Output of a DFT surrogate for materials that may not exist.

## Sr$_{6}$MgZr(BO$_{3}$)$_{6}$ [R-3, rhombohedral], (11-20)-oriented surface
ML-r²SCAN results
surface formation energy: 0.95 J/m^2

## Zr20Al13 [P2/m]
ML-r²SCAN results
predicted band gap E$_{g}$: 0.00 eV

## K$_{4}$Ba$_{3}$VCu$_{2}$Au$_{2}$S$_{9}$ [C2/m, monoclinic]
ML-r2SCAN+rVV10 results
enthalpy of formation: -1.35 eV atom⁻¹

## TiBr$_{2}$ (titanium(II) bromide) [P6$_{2}$22, hexagonal], (0001)-oriented surface
ML-r²SCAN results
vacuum work function: 4.07 eV